Estimates for ideal, clean interfaces

According to ML-predicted r2SCAN+rVV10, LiZnN(110) on Ge(111) has an ideal work of separation (W<sub>sep</sub>) of 1.6 J m⁻². According to ML-predicted r2SCAN+rVV10, Ru<sub>7</sub>B<sub>3</sub>(10-10) on ZnAs(100) (remark: this method failed a lab check: work of separation) has an ideal work of separation (W<sub>sep</sub>) of 2.5 J m⁻². According to ML-predicted r2SCAN+rVV10, BAs(111)B on BaAu<sub>2</sub>O<sub>4</sub>(101) has an ideal work of separation (W<sub>sep</sub>) of 3.5 J m⁻². According to ML-predicted r2SCAN+rVV10, Li<sub>3</sub>Sb(100) on InSb(100) has an ideal work of separation (W<sub>sep</sub>) of 1.5 J m⁻². According to ML-predicted r2SCAN+rVV10, BiO<sub>2</sub>(100) on Ba<sub>3</sub>As<sub>2</sub>O<sub>8</sub>(0001) has an ideal work of separation (W<sub>sep</sub>) of 0.8 J m⁻². At the ML-predicted r2SCAN+rVV10 level, AuSn(0001) on Ni<sub>2</sub>Si(101) shows an ideal work of separation (W<sub>sep</sub>) of 2.4 J m⁻². According to ML-predicted r2SCAN+rVV10, P63/mmc Be(0001) on Fm-3m NiSi2(111) has an ideal work of separation (W<sub>sep</sub>) of 2 J m⁻². At the ML-predicted r2SCAN+rVV10 level, Cmcm ScGe2(001) on P4/nmm CaHBr(001) (remark: this method failed a lab check: work of separation) shows an ideal work of separation (W<sub>sep</sub>) of 0.4 J m⁻².